Surrogate-model predictions

With ML-r²SCAN+rVV10, we obtain for rock-salt HoAs(100) on monoclinic TiO(201) a work of separation of 2 J/m².

With ML-r²SCAN+rVV10, we obtain for hexagonal NbB2(0001) on orthorhombic YAlO3(110) (remark: this method failed a lab check: work of separation) a work of separation of 2.2 J/m².

Calculations on cubic Ca(110) on L12 VIr3(110) with ML-r²SCAN+rVV10 yield a work of separation of 3.6 J/m².

Calculations on CoAl(110) on Si-terminated W5Si3-structured W5Si3(110) with ML-r²SCAN+rVV10 (remark: this method has passed no lab check, and failed one on pairs that react) yield a work of separation of 3.5 J/m².

With ML-r²SCAN+rVV10, we obtain for cubic HfRu(111) on hexagonal Hf(10-10) a work of separation of 5.1 J/m².

Calculations on tetragonal Sn(110) on cubic ScS(100) with ML-r²SCAN+rVV10 yield a work of separation of 1 J/m².

Calculations on Pmmn Cu3Al(001) on Pnnm FeP2(010) with ML-r²SCAN+rVV10 (remark: this method failed a lab check: work of separation) yield a work of separation of 2.3 J/m².

With ML-r²SCAN+rVV10, we obtain for Ce(111) on Sc-ended ScB2(0001) (aluminium diboride structure) (remark: this method has passed no lab check, and failed one on pairs that react) a work of separation of 2.2 J/m².